* BaSnO3/SrHfO3 heterojunction grown on PbHf0.25Sn0.75O3(001): an ML model of a dielectric-dependent hybrid with spin–orbit coupling (remark: this method failed a lab check) CBO (SrHfO3 − BaSnO3) 3.24 eV
* BiAl0.75Sc0.25O3/CaZr0.5Ge0.5O3 heterojunction grown on PbSnO3(001): an ML model of a dielectric-dependent hybrid with spin–orbit coupling (remark: this method failed a lab check) CBO (CaZr0.5Ge0.5O3 − BiAl0.75Sc0.25O3) 2.01 eV
* BiGaO3/LaGaO3 heterojunction grown on K0.5Ag0.5Nb0.75Sb0.25O3(001): an ML model of a dielectric-dependent hybrid with spin–orbit coupling (remark: this method failed a lab check) CBO (LaGaO3 − BiGaO3) 1.50 eV
* NaTaO3/LaScO3 heterojunction grown on SrTiO3(001): an ML model of a dielectric-dependent hybrid with spin–orbit coupling (remark: this method failed a lab check) CBO (LaScO3 − NaTaO3) 2.20 eV
* BiAlO3/BiIn0.25Lu0.75O3 heterojunction grown on Ba0.5Pb0.5TiO3(001): an ML model of a dielectric-dependent hybrid with spin–orbit coupling (remark: this method failed a lab check) CBO (BiIn0.25Lu0.75O3 − BiAlO3) 1.40 eV
* K0.5Na0.5Ta0.25Nb0.75O3/SrTiO3 heterojunction grown on SrTiO3(001): an ML model of a dielectric-dependent hybrid with spin–orbit coupling (remark: this method failed a lab check) CBO (SrTiO3 − K0.5Na0.5Ta0.25Nb0.75O3) 0.51 eV
* Sr0.5Ca0.5SnO3/LaAlO3 on KTaO3(001): an ML model of a dielectric-dependent hybrid with spin–orbit coupling (remark: this method failed a lab check) CBO (LaAlO3 − Sr0.5Ca0.5SnO3) 1.28 eV
* β-Al0.75In0.25GaO3/β-(Al0.25Ga0.75)2O3 heterojunction grown on β-AlGaO3(−201): an ML model of a dielectric-dependent hybrid with spin–orbit coupling (remark: this method failed a lab check) CBO (β-Al0.5Ga1.5O3 − β-Al0.75In0.25GaO3) -0.13 eV
* KNb0.5Sb0.5O3/Sr0.5Ca0.5SnO3 heterojunction grown on SrTiO3(001): an ML model of a dielectric-dependent hybrid with spin–orbit coupling (remark: this method failed a lab check) CBO (Sr0.5Ca0.5SnO3 − KNb0.5Sb0.5O3) -0.09 eV
* PbZr0.75Ti0.25O3/PbSnO3 heterojunction grown on LaInO3(001): an ML model of a dielectric-dependent hybrid with spin–orbit coupling (remark: this method failed a lab check) CBO (PbSnO3 − PbZr0.75Ti0.25O3) -0.60 eV
* β-Al1.5In0.25Ga0.25O3/β-Al0.5In0.5GaO3 heterojunction grown on β-Ga2O3(001): an ML model of a dielectric-dependent hybrid with spin–orbit coupling (remark: this method failed a lab check) CBO (β-Al0.5In0.5GaO3 − β-Al1.5In0.25Ga0.25O3) -0.89 eV
* β-Ga2O3/β-(Al0.125Ga0.875)2O3 heterojunction grown on β-Al0.25In0.25Ga1.5O3(010): an ML model of a dielectric-dependent hybrid with spin–orbit coupling (remark: this method failed a lab check) CBO (β-Al0.25Ga1.75O3 − β-Ga2O3) 0.23 eV
* β-Al0.25In0.5Ga1.25O3/β-In0.25Ga1.75O3 on β-Al1.25In0.5Ga0.25O3(−201): an ML model of a dielectric-dependent hybrid with spin–orbit coupling (remark: this method failed a lab check) CBO (β-In0.25Ga1.75O3 − β-Al0.25In0.5Ga1.25O3) -0.04 eV
* Sr0.5Pb0.5HfO3/KTaO3 heterojunction grown on K0.5Ag0.5TaO3(001): an ML model of a dielectric-dependent hybrid with spin–orbit coupling (remark: this method failed a lab check) CBO (KTaO3 − Sr0.5Pb0.5HfO3) -1.16 eV
* Ba0.5Pb0.5ZrO3/PbZrO3 on LaInO3(001): an ML model of a dielectric-dependent hybrid with spin–orbit coupling (remark: this method failed a lab check) CBO (PbZrO3 − Ba0.5Pb0.5ZrO3) -0.63 eV
* Ba0.5Pb0.5Zr0.25Hf0.75O3/AgTaO3 heterojunction grown on SrZr0.5Ti0.5O3(001): an ML model of a dielectric-dependent hybrid with spin–orbit coupling (remark: this method failed a lab check) CBO (AgTaO3 − Ba0.5Pb0.5Zr0.25Hf0.75O3) -0.77 eV
* β-(Al0.625Ga0.375)2O3/β-Al0.25In0.5Ga1.25O3 heterojunction grown on β-Ga2O3(001): an ML model of a dielectric-dependent hybrid with spin–orbit coupling (remark: this method failed a lab check) CBO (β-Al0.25In0.5Ga1.25O3 − β-Al1.25Ga0.75O3) -1.29 eV
* β-Al1.5In0.25Ga0.25O3/β-Al0.5In0.25Ga1.25O3 on β-Al0.5Ga1.5O3(−201): an ML model of a dielectric-dependent hybrid with spin–orbit coupling (remark: this method failed a lab check) CBO (β-Al0.5In0.25Ga1.25O3 − β-Al1.5In0.25Ga0.25O3) -0.74 eV
* KTa0.5Nb0.5O3/LaGaO3 heterojunction grown on NdScO3(001): an ML model of a dielectric-dependent hybrid with spin–orbit coupling (remark: this method failed a lab check) CBO (LaGaO3 − KTa0.5Nb0.5O3) 2.13 eV
* PbSn0.5Ti0.5O3/KNbO3 on SrHf0.75Sn0.25O3(001): an ML model of a dielectric-dependent hybrid with spin–orbit coupling (remark: this method failed a lab check) CBO (KNbO3 − PbSn0.5Ti0.5O3) -0.88 eV
* β-AlGaO3/β-Al1.5Ga0.5O3 on β-Al0.25Ga1.75O3(−201): an ML model of a dielectric-dependent hybrid with spin–orbit coupling (remark: this method failed a lab check) CBO (β-Al1.5Ga0.5O3 − β-AlGaO3) 0.38 eV
* YInO3/SrZr0.5Sn0.5O3 heterojunction grown on SrTiO3(001): an ML model of a dielectric-dependent hybrid with spin–orbit coupling (remark: this method failed a lab check) CBO (SrZr0.5Sn0.5O3 − YInO3) 1.13 eV
* SrHfO3/CaHfO3 heterojunction grown on LaScO3(001): an ML model of a dielectric-dependent hybrid with spin–orbit coupling (remark: this method failed a lab check) CBO (CaHfO3 − SrHfO3) 0.30 eV
* KNbO3/PbSnO3 heterojunction grown on Ba0.5Sr0.5Zr0.5Ti0.5O3(001): an ML model of a dielectric-dependent hybrid with spin–orbit coupling (remark: this method failed a lab check) CBO (PbSnO3 − KNbO3) 0.58 eV